# ML estimates for real and hypothetical materials (not calculations)

At the ML model of a dielectric-dependent hybrid + spin-orbit coupling level, the BaSnO<sub>3</sub>/Sr<sub>0.5</sub>Pb<sub>0.5</sub>Zr<sub>0.75</sub>Sn<sub>0.25</sub>O<sub>3</sub> interface (substrate: Sr<sub>0.5</sub>Pb<sub>0.5</sub>Zr<sub>0.25</sub>Hf<sub>0.75</sub>O<sub>3</sub>(001)) (remark: this method failed a lab check) shows an E<sub>c</sub>(Sr<sub>0.5</sub>Pb<sub>0.5</sub>Zr<sub>0.75</sub>Sn<sub>0.25</sub>O<sub>3</sub>) - E<sub>c</sub>(BaSnO<sub>3</sub>) of 2.50 eV.